Learned estimates of DFT results for known or invented materials

## VGaF6 [R-3, no. 148]
ML-r²SCAN+U results
effective mass of holes: 19.7 m0

## SiGe (Ge fraction 0.84375)/SiGe (Ge fraction 0.15625), coherently strained to (001)-oriented Si0.0625Ge0.9375
ML-HSE06 with spin–orbit coupling results
remark: this method failed a lab check
band offset CBM(Si0.84375Ge0.15625) − CBM(Si0.15625Ge0.84375): -0.67 eV

## Ca4Al6O12S [I-43m]
ML-DFT-r2SCAN results
static dielectric constant κ: 7.1

## Ta4Re2W3 [P63/mmc, no. 194], (0001) slab
ML-RPBE results
hydrogen adsorption energy calculated with the RPBE functional: -0.77 eV